Surrogate-model predictions

{"compound": "titanium oxide TiO₂", "space_group": "I4₁/amd", "system": "titanium-vacancy-assisted migration of titanium-site yttrium, anatase, 5- charge state", "method": "ML-predicted r2SCAN meta-GGA", "migration barrier [eV]": 2.27}